Calculated results with some random noise added

At the approximate HSE06 level, Al on Si's site next to a vacancy of Si in diamond cubic Si (Fd-3m) shows a binding energy (positive if they attract) (Al_Si(-1) + v_Si(+2) → Al_Si–v_Si(+1)) of 1.75 eV.

At the approximate HSE06 level, the (Va_Ga + Mn_Ga) complex in hexagonal GaN shows a binding energy (positive if they attract) (Mn_Ga(0) + v_Ga(-1) → Mn_Ga–v_Ga(-1)) of 0.67 eV.

At the approximate HSE06 level, the (Sc_Hf + S_O) complex in monoclinic HfO2 (remark: a level of S_O–Sc_Hf may be missing) shows a binding energy (positive if they attract) (S_O(+4) + Sc_Hf(-1) → S_O–Sc_Hf(+3)) of 1.53 eV.

At the approximate HSE06 level, interstitial O next to interstitial O in monoclinic ZrO2 (P21/c) shows a binding energy (positive if they attract) (O_i(-2) + O_i(-2) → O_i–O_i(-4)) of -0.27 eV.